Estimates, from a fitted model

# ML-estimated formation enthalpy [eV/atom]; ML-estimated temperature of fusion [kelvin]
In4 Mg1 S6 Te1 -0.85 1259
GeCu 0.00 735
B4 C3 -0.19 2283
Ca1 H14 Ho3 In1 -0.46 1011
Fe1 Mo1 O3 -1.83 1554
NbAl₀.₇₇Cu₁.₂₃ -0.27 1596
La2 Mo5 O18 -2.41 1185
Na7 Sb1 Se6 -1.03 965
O8 Se1 Si2 Sr1 -2.47 1288
Ti5 Yb1 [P6/mmm, no. 191] -0.03 1558
NaCoRb2GeO5 -1.82 1239
KYCl4 -2.52 904
Ir1 O5 Sc2 -2.74 2029
Cl4 Gd1 Rb1 [C2/c, no. 15] -2.54 914
H8OsS8 -0.20 445
Ag1 Al2 -0.06 936